Estimated by a model fitted to DFT

With ML-HSE06 hybrid DFT, we obtain for the V_Ga–Ca_Ga pair in monoclinic Ga₂O₃ a binding energy for (Ca_Ga–V_Ga) (q = 0) from Ca_Ga (q = -1) + V_Ga (q = +1) (energy cost of separating the pair) of 0.91 eV.
With estimated HSE06 hybrid DFT, we obtain for the Sr_Ga–F_As pair in zinc-blende GaAs (F4̄3m, No. 216) a binding energy for (F_As–Sr_Ga) (q = +1) from F_As (q = +2) + Sr_Ga (q = -1) (energy cost of separating the pair) of 2.01 eV.
Calculations on the Ti_Zr–Ga_Zr pair in hafnium zirconium oxide HfZrO₄ (Pc, No. 7) (ordered alloy) with estimated HSE06 hybrid DFT yield a binding energy for Fermi level at the host's own trapped hole's level (energy cost of separating the pair) of 0.14 eV.
Calculations on the Cᵢ–Zn_Sc pair in cubic Sc₂O₃ (Ia3̄, No. 206) with ML-estimated HSE06 hybrid DFT yield a binding energy for (Zn_Sc–Cᵢ) (q = +3) from Zn_Sc (q = -1) + Cᵢ (q = +4) (energy cost of separating the pair) of 2.43 eV.
Calculations on the Nᵢ–Lu_Hf pair in monoclinic HfO₂ (P2₁/c, No. 14) with surrogate HSE06 hybrid DFT yield a binding energy for Fermi level at the host's own trapped hole's level (energy cost of separating the pair) of 0.6 eV.
Calculations on the P_Si–Ge_Si pair in low quartz (SiO₂) with ML-estimated HSE06 hybrid DFT (remark: shallow levels aren't counted) yield an ε(+1/-1) − E_v of 5.52 eV.
Calculations on the Liᵢ–Cu_Ti pair in rutile TiO₂ (P4₂/mnm, No. 136) with estimated HSE06 hybrid DFT yield a binding energy for (Cu_Ti–Liᵢ) (q = +1) from Cu_Ti (q = 0) + Liᵢ (q = +1) (energy cost of separating the pair) of 0.34 eV.
Calculations on the Nb_Al–C_Al pair in alpha-Al₂O₃ with estimated HSE06 hybrid DFT yield a binding energy for (C_Al–Nb_Al) (q = -3) from C_Al (q = -3) + Nb_Al (q = 0) (energy cost of separating the pair) of 2.56 eV.